Surrogate-model predictions for known or invented materials (not simulated directly).

We ran ML-DFT (r2SCAN) on trigonal Nb2Ti intermetallic (space group P-3m1, No. 164) and found that its room-temperature resistivity is 53 μΩ cm.

When rhombohedral magnesium hafnium nitride Mg4Hf3N7 (space group R3, No. 146) is calculated with ML-DFT (r2SCAN), the room-temperature resistivity is 61 μΩ cm.

When tetragonal MgWNi6 intermetallic (space group P4/mmm, No. 123) is calculated with ML-DFT (r2SCAN), the room-temperature resistivity is 25 μΩ cm.

When Fe3Ir8 (space group C2/m) is calculated with ML-DFT (r2SCAN), the room-temperature resistivity is 43 μΩ cm.

When La9Mn3Cu12Ir31 (space group P1) is calculated with ML-DFT (r2SCAN), the room-temperature resistivity is 107 μΩ cm.

When hexagonal Li3Y4Si3Ge3 (space group P-6m2, No. 187) is calculated with ML-DFT (r2SCAN), the room-temperature resistivity is 43 μΩ cm.

When tetragonal barium iridium boride BaIr2B2 (space group I4/mmm, No. 139) is calculated with ML-DFT (r2SCAN), the room-temperature resistivity is 26 μΩ cm.

When monoclinic Ni2RhIr2 intermetallic (space group C2/m, No. 12) is calculated with ML-DFT (r2SCAN), the room-temperature resistivity is 19 μΩ cm.

When tetragonal strontium copper silicide SrCu2Si2 (space group I4/mmm, No. 139) is calculated with ML-PBEsol+SOC, the room-temperature resistivity is 10 μΩ cm.

We ran ML-DFT (PBEsol) on trigonal strontium indium germanide SrIn2Ge2 (space group P-3m1, No. 164) and found that its room-temperature resistivity is 58 μΩ cm.

When orthorhombic Na15Pu6Zr8Cd4C3N2 (space group Ama2, No. 40) is calculated with ML-DFT (r2SCAN), the room-temperature resistivity is 102 μΩ cm.

When Y4CoGe8 (space group I-4) is calculated with ML-DFT (r2SCAN), the room-temperature resistivity is 78 μΩ cm.

We ran ML-DFT (r2SCAN) on tetragonal SrCu8Au4Co intermetallic (space group I4/mcm, No. 140) and found that its room-temperature resistivity is 14 μΩ cm.

We ran ML-PBEsol+SOC on cubic Lu3GaZr intermetallic (space group Pm-3m, No. 221) and found that its room-temperature resistivity is 81 μΩ cm.

We ran ML-DFT (PBEsol) on rhombohedral BaCaMg2In4 intermetallic (space group R-3m, No. 166) and found that its room-temperature resistivity is 33 μΩ cm.

We ran ML-DFT (r2SCAN) on AuMo2 (space group Pa-3) and found that its room-temperature resistivity is 32 μΩ cm.